Formula	Space group	System	Functional	Result
TiMgN$_2$	Pna2$_1$	T/K = 300	ML-r²SCAN	isotopically pure κ$_{ph}$ 42 W m-1 K-1
SnONH	C2/m	temperature: 300	ML-r2SCAN+rVV10	average LTC at room temperature excluding isotope scattering, from r2SCAN Boltzmann transport calculations 36 W m-1 K-1
Ti$_2$Ta$_2$Mg$_2$BaN$_8$	Pca2$_1$	temperature: 300	ML-r²SCAN	average LTC at room temperature excluding isotope scattering, from r2SCAN Boltzmann transport calculations 3.6 W m-1 K-1
Ni$_3$K$_2$Se$_4$	Fddd	T/K = 300	ML-r²SCAN	isotopically pure κ$_{ph}$ 1.51 W m-1 K-1